# ML estimates

- Mg7S2Te8Zn3 (#9): ML-r2SCAN+rVV10 lattice vibrational free energy at 50 K 30 meV atom⁻¹
- Ag2BaTe2 (#62): ML-r2SCAN+rVV10 lattice vibrational free energy at 50 K 13 meV atom⁻¹
- Nd2Mn2O7 (Fd-3m): ML-r2SCAN+U lattice vibrational free energy at 50 K 66 meV atom⁻¹
- La4AsS3I3 (P63mc): ML-r²SCAN lattice vibrational free energy at 50 K 23 meV atom⁻¹
- LaO6PtSc (#14): ML-r²SCAN lattice vibrational free energy at 50 K 63 meV atom⁻¹
- Co3S2Sn2 (#166): ML-r²SCAN lattice vibrational free energy at 50 K 38 meV atom⁻¹
- As2CdO6 (#162): ML-r²SCAN lattice vibrational free energy at 50 K 79 meV atom⁻¹
- Cl9Ir2K3 (#194): ML-r2SCAN+rVV10 lattice vibrational free energy at 50 K 30 meV atom⁻¹
- Sr2ZnMoO6 (Fm-3m): ML-r²SCAN lattice vibrational free energy at 50 K 57 meV atom⁻¹
- O2SrZn (#63): ML-r²SCAN lattice vibrational free energy at 50 K 50 meV atom⁻¹
- Ag3Cs2Fr4Nb3S12 (#70): ML-r2SCAN+rVV10 lattice vibrational free energy at 50 K 28 meV atom⁻¹
- Ca2N3P (#15): ML-r²SCAN lattice vibrational free energy at 50 K 82 meV atom⁻¹